Machine-learning estimates, not calculations

estimated r²SCAN+rVV10 predicts that Pmn21 WTe2(001) on P6222 NbSi2(10-10) has a work of separation W<sub>sep</sub> of 1.3 J/m².
estimated r²SCAN+rVV10 gives P63/mmc Hf(0001) on P41212 SiO2(100) (remark: this method failed a lab check: work of separation) a work of separation W<sub>sep</sub> of 3.2 J/m².
estimated r²SCAN+rVV10 gives a film of AlB2-type YSi<sub>2</sub>(11-20) on rhombohedral Bi(0001) a work of separation W<sub>sep</sub> of 0.6 J/m².
estimated r²SCAN+rVV10 gives a film of hexagonal Cd(0001) on cubic GaAs(110) (remark: this method failed a lab check: work of separation) a work of separation W<sub>sep</sub> of 0.7 J/m².